Neither calculated nor measured, every value below is a machine-learned model's estimate of what the named method would find. Some random noise has been added.

The entry for Cl at an interstitial site at the buried interface of CaBi₂-covered Si(001) (remark: an idealized interface) records the surrogate r2SCAN meta-GGA interfacial segregation energy (energy at the preferred interface site, taking the semiconductor interior as zero) as -5.3 eV.
Method: surrogate r2SCAN meta-GGA; property: interfacial segregation energy (energy at the preferred interface site, taking the semiconductor interior as zero); structure: interstitial O at the interface of CrGe on Si(111) (remark: an idealized interface); value: 0.05 eV.
Note on Na on B's site next to interstitial Hf in cubic BAs (F-43m): binding energy Eb (energy released on pairing) for neutral pair from neutral constituents with surrogate HSE06 hybrid DFT is 3.34 eV.
If you need the binding energy (positive if they attract) (between neutral defects) for a gallium–palladium defect pair (Ga(Si)–Pd(N)) in sinoite (Si₂N₂O), surrogate HSE06 hybrid DFT gives about 1.9 eV.
The surrogate r2SCAN meta-GGA value of the segregation energy (energy change on moving the dopant from inside the semiconductor to its most stable interface site) for the WSi₂/Si(001) interface with Cl at an interstitial site (remark: an idealized interface) is -4.0 eV.
With surrogate HSE06 hybrid DFT, the total association energy (energy released when the vacancy and all dopants come together, all species neutral) for the Mg2NV complex in diamond cubic Si (No. 227) is 5.8 eV.
Result for the Sn(100)/MoB₂(10-14) junction incorporating 13.9 atoms of N per square nanometre (remark: not checked against measurements), surrogate r2SCAN meta-GGA level, relaxed adhesion energy (work per area to split the interface, minimized over which surface keeps the impurity): about 0.9 J/m2.
With the surrogate r2SCAN meta-GGA functional, the interface segregation energy (referenced to the dopant inside the semiconductor, negative if the best interface site attracts it) for one Zn atom in an interstitial position at the interface between a-Ho₂Si₂O₇ and Si(001) (remark: an idealized interface; a learned potential made the glass) works out to -2.7 eV.
In surrogate r2SCAN meta-GGA, the relaxed work of separation associated with Ta(110) on MoN(10-10) with 7.8 atoms/nm² of O trapped beneath the film (remark: not checked against measurements) is 1.5 J/m2.
